Surrogate-model predictions

| formula | method | remark | W$_{sep}$ [J m⁻²] |
|---|---|---|---|
| film of Ta(110) on Y$_2$O$_3$(110) | surrogate r2SCAN+rVV10 | this method failed a lab check: a work of adhesion's change between two substrates | 1.8 |
| P63/mmc ZrNi3(0001) on P42/mnm MgF2(101) | surrogate r2SCAN+rVV10 | this method failed a lab check: work of separation | 1.1 |
| Fd-3m NdPt2(110) on Ia-3 Gd2O3(110) | surrogate r2SCAN+rVV10 | this method failed a lab check: work of separation | 1.9 |
| orthorhombic Y$_4$C$_5$(010) covered by monoclinic Ni$_3$Sn$_4$(100) | surrogate r2SCAN+rVV10 | - | 2.7 |
| rhombohedral Ti$_8$C$_5$(0001) covered by cubic AcH$_2$(110) | surrogate r2SCAN+rVV10 | - | 1.8 |
| body-centered cubic K(111) covered by hexagonal Sm(0001) | surrogate r2SCAN+rVV10 | - | 0.6 |
| tetragonal AgLaOS(001) covered by AlB2-type ThNi$_2$(0001) | surrogate r2SCAN+rVV10 | this method failed a lab check: work of separation | 2.3 |
| P4/mbm Nb3Si2(110) on P-31m InSiTe3(0001) | surrogate r2SCAN+rVV10 | this method failed a lab check: work of separation | 1.7 |